Machine-learning estimates, not calculations

{"formula": "I41/amd Sn(110) on P6222 NbGe2(0001)", "xc": "ML-predicted r2SCAN+rVV10", "work per unit area to separate the interface into two free surfaces [J m⁻²]": 1.86}
{"formula": "cubic AgCl (100)/matlockite-type CaHBr (001)", "xc": "ML-predicted r2SCAN+rVV10", "work per unit area to separate the interface into two free surfaces [J m⁻²]": 0.45}
{"formula": "orthorhombic VB (010)/hexagonal Tb (0001)", "xc": "ML-predicted r2SCAN+rVV10", "work per unit area to separate the interface into two free surfaces [J m⁻²]": 3.9}
{"formula": "B2 NdZn (110)/cubic LuRh₂ (100)", "xc": "ML-predicted r2SCAN+rVV10", "work per unit area to separate the interface into two free surfaces [J m⁻²]": 3.17}
{"formula": "hexagonal Ti₂GaC (0001)/cubic ZrRh₃ (100)", "xc": "ML-predicted r2SCAN+rVV10", "work per unit area to separate the interface into two free surfaces [J m⁻²]": 5.72}
{"formula": "trigonal HfS₂ (0001)/rhombohedral GeSb₂Te₄ (0001)", "xc": "ML-predicted r2SCAN+rVV10", "work per unit area to separate the interface into two free surfaces [J m⁻²]": 0.24}
{"formula": "P63/mmc Ru(0001) on Pnma Li3PO4(100)", "xc": "ML-predicted r2SCAN+rVV10", "remark": "this method failed a lab check: work of separation", "work per unit area to separate the interface into two free surfaces [J m⁻²]": 0.64}
{"formula": "RuAl (110) bonded to TiC (110) (rock salt type)", "xc": "ML-predicted r2SCAN+rVV10", "remark": "this method has passed no lab check, and failed one on pairs that react", "reversible work per unit area to separate the interface into two free surfaces [J m⁻²]": 4.61}
{"formula": "Ti (0001) bonded to B-terminated NbB₂ (0001) (aluminium diboride type)", "xc": "ML-predicted r2SCAN+rVV10", "remark": "this method has passed no lab check, and failed one on pairs that react", "reversible work per unit area to separate the interface into two free surfaces [J m⁻²]": 7.16}
{"formula": "cubic LuS (100)/Cu3Au-type HfIr₃ (100)", "xc": "ML-predicted r2SCAN+rVV10", "work per unit area to separate the interface into two free surfaces [J m⁻²]": 3.8}
{"formula": "Pd (111) bonded to Sn-terminated CaSnO₃ (010) (orthorhombic perovskite type)", "xc": "ML-predicted r2SCAN+rVV10", "remark": "this method failed a lab check: a work of adhesion's change between two substrates", "reversible work per unit area to separate the interface into two free surfaces [J m⁻²]": 1.92}
{"formula": "cubic Pd₃Sn (110)/tetragonal Rb₂HgO₂ (001)", "xc": "ML-predicted r2SCAN+rVV10", "remark": "this method failed a lab check: work of separation", "work per unit area to separate the interface into two free surfaces [J m⁻²]": 0.49}